formula  method  highest electromechanical coupling constant K² (thickness mode) [%]
chalcopyrite-type CuPN2  ML-DFT (r2SCAN)  0.1